Neural-network predictions for real and hypothetical materials

According to ML-r2SCAN, Ba3Ca on amorphous HfSiO4 (remark: a learned potential made the glass) has a work of adhesion W_ad for rigid separation of 2.67 J/m^2. According to ML-r2SCAN, crystalline Zr3AlC4 on amorphous HfO2, with 2 interfacial O atoms per nm² (remark: a learned potential made the glass) has a work of adhesion W_ad for rigid separation of 3.58 J/m^2. At the ML-r2SCAN level, PdBe on amorphous ZrO2 (remark: a learned potential made the glass) shows a work of adhesion W_ad for rigid separation of 2.32 J/m^2. At the ML-r2SCAN level, Os3Ru on amorphous ZrO2 (remark: a learned potential made the glass) shows a work of adhesion W_ad for rigid separation of 2.27 J/m^2.